Estimates for ideal, clean interfaces

Task: estimate the estimated r2SCAN+rVV10 result for Zr<sub>5</sub>Si<sub>3</sub>(10-10) with a TaN(10-11) (P-6m2) overlayer.
Answer: separation work 3.78 J m-2

Q: What does estimated r2SCAN+rVV10 give for P-3m1 ZrTe2(0001) on I41/amd ThSiO4(110) (remark: this method failed a lab check: work of separation)?
A: The separation work is 0.27 J m-2.

Q: What does estimated r2SCAN+rVV10 give for Pd(111) with a Zr<sub>2</sub>Si(211) overlayer?
A: The separation work is 4.63 J m-2.

Task: estimate the estimated r2SCAN+rVV10 result for NaBr(100) with a Ta<sub>2</sub>B(001) overlayer (remark: this method failed a lab check: work of separation).
Answer: separation work 0.49 J m-2

Task: estimate the estimated r2SCAN+rVV10 result for tetragonal MoO<sub>2</sub>(001) with a Zr<sub>5</sub>Te<sub>6</sub>(11-20) overlayer.
Answer: separation work 2.25 J m-2

Q: What does estimated r2SCAN+rVV10 give for Nb<sub>3</sub>Sn(110) with a Pd<sub>4</sub>Se(100) overlayer?
A: The separation work is 5.25 J m-2.

Task: estimate the estimated r2SCAN+rVV10 result for Ir(100) with a Ta(110) overlayer.
Answer: separation work 6.69 J m-2

Task: estimate the estimated r2SCAN+rVV10 result for HfPdSn(110) with a MoO<sub>3</sub>(100) overlayer.
Answer: separation work 2.1 J m-2

Task: estimate the estimated r2SCAN+rVV10 result for Li<sub>2</sub>CeP<sub>2</sub>(10-11) with an Au(110) overlayer (remark: this method failed a lab check: work of separation).
Answer: separation work 1.67 J m-2

Q: What does estimated r2SCAN+rVV10 give for Ti<sub>3</sub>O(0001) with a CoSn(0001) overlayer?
A: The separation work is 5.11 J m-2.

Task: estimate the estimated r2SCAN+rVV10 result for Pm-3m RbCaF3(110) on P63/mmc GaS(0001).
Answer: separation work 0.26 J m-2

Q: What does estimated r2SCAN+rVV10 give for Nb<sub>3</sub>Pt(111) with a Sr(0001) overlayer?
A: The separation work is 2.36 J m-2.

Q: What does estimated r2SCAN+rVV10 give for RuAl(110) with a Ni(110) overlayer?
A: The separation work is 4.48 J m-2.

Q: What does estimated r2SCAN+rVV10 give for Fm-3m Pd(110) on Cmcm YSi(111)?
A: The separation work is 3.89 J m-2.

Task: estimate the estimated r2SCAN+rVV10 result for Na<sub>2</sub>S(111) with an YGe<sub>3</sub>(001) overlayer (remark: this method failed a lab check: work of separation).
Answer: separation work 0.55 J m-2

Q: What does estimated r2SCAN+rVV10 give for Ta<sub>2</sub>Te<sub>3</sub>(20-1) with a ZrMo<sub>2</sub>(111) overlayer?
A: The separation work is 1.79 J m-2.

Task: estimate the estimated r2SCAN+rVV10 result for Pt3Sn(111) on Nb-ended Nb2AlC(0001) (211 MAX structure) (remark: this method has passed no lab check, and failed one on pairs that react).
Answer: ideal work of separation (W<sub>sep</sub>) 4.86 J m-2

Task: estimate the estimated r2SCAN+rVV10 result for MnPt(101) with a TbAs(100) overlayer.
Answer: separation work 2.23 J m-2

Task: estimate the estimated r2SCAN+rVV10 result for V(100) with a TaNi<sub>3</sub>(100) overlayer.
Answer: separation work 4.37 J m-2

Q: What does estimated r2SCAN+rVV10 give for Ta<sub>2</sub>Ni(110) with a Sr(10-11) overlayer?
A: The separation work is 2.29 J m-2.

Task: estimate the estimated r2SCAN+rVV10 result for P21/c MoO2(100) on Ccce AuSn4(001).
Answer: separation work 0.75 J m-2

Task: estimate the estimated r2SCAN+rVV10 result for P6/mmm ZrB2(10-11) on Fm-3m Na2S(111) (remark: this method failed a lab check: work of separation).
Answer: separation work 0.59 J m-2

Task: estimate the estimated r2SCAN+rVV10 result for Tm(10-11) with a Zr(10-10) overlayer.
Answer: separation work 2.75 J m-2

Task: estimate the estimated r2SCAN+rVV10 result for Sn(101) with a VH<sub>2</sub>(111) overlayer.
Answer: separation work 1.04 J m-2